Estimates, from a fitted model

For each compound: ML-estimated high-frequency dielectric constant; ML-estimated volume per atom [Å³]; ML-estimated polycrystalline bulk modulus [GPa]
Eu3Nb3Os2O16: 6.2, 12.49, 157
Sm3FeAlS7 (No. 173): 6.1, 21.0, 68
Ca2BeP2: 7.7, 20.6, 62
Mg2Si0.75Ge0.25: 13.6, 21.4, 55
Dy7NbO13: 4.07, 13.67, 155
Cs3RbCuBr3Cl3: 2.80, 35.3, 14.0
CdF: 4.34, 16.32, 60
Ge3(LuO3)4: 3.32, 13.30, 135
Ga0.448Al0.192In0.13B0.23N: 4.81, 10.62, 197
ClO3: 2.56, 15.25, 10.4
Se3Br2: 6.2, 30.5, 11.7
Sn0.28TePb0.72: 36.9, 32.8, 40.7
Ga0.55In0.45As0.76Sb0.24: 12.6, 26.2, 64
TiHoO3: 4.32, 11.53, 168
Al7YO12 (No. 8): 3.17, 9.35, 220
NiSiF6: 2.00, 11.08, 39.9
H2Pd3Se6S: 10.7, 19.53, 31.7
FeHoZr2O7: 4.63, 12.02, 173
Sm2Ti2Sb4S2O19: 4.31, 13.95, 62
Nd6Sn2Ge3Te2S12: 8.7, 24.2, 55
Sr3Te2O9: 3.48, 13.48, 107
KAu3Cl10: 3.99, 26.9, 14.0
Mg0.93Fe0.07O: 3.09, 9.47, 165
GeC: 7.3, 11.92, 198